{"formula": "Cu7AuAl8O16", "sg": "P-6m2", "xc": "ML-DD-r2SCANH with spin-orbit coupling", "estimated VBM–CBM gap [eV]": 2.96}